All values below are estimates from a machine-learned model of what the named method would give, not calculations or measurements. Some random noise has been added.

The entry for Sc2O3 (Ia-3) containing Be occupying one Sc site and the Br-on-O substitution as nearest neighbours records the ML-predicted HSE06 pair dissociation energy (energy needed to split the neutral pair into isolated neutral defects) as 6.0 eV.
The ML-predicted HSE06 data give the binding energy (separated minus paired, all defects neutral) for Br on the As sublattice directly beside the As vacancy in zinc-blende GaAs as 2.3 eV.
Applied to substitutional S on the O site and interstitial Cl in adjacent positions in the rutile TiO2 lattice (remark: all defects neutral), ML-predicted HSE06 gives the defect-pair binding energy as 1.2 eV.
Modelling Se at a site normally held by O and the V_La defect side by side in hexagonal La2O3 with ML-predicted HSE06, one finds that the association energy (energy released on pairing, with all species neutral) is 0.7 eV.
Turning to a defect pair in InGaAs2 with one Ag atom in an interstitial position next to the Ge_In substitutional defect (remark: all defects neutral), the ML-predicted HSE06 pair binding energy amounts to about -0.3 eV.
The pair binding energy (energy of the isolated neutral defects minus that of the neutral pair) that ML-predicted HSE06 assigns to the first-neighbour pair formed by the Ag-on-Cu substitution and an interstitial Na atom in Cu2O is 0.89 eV.
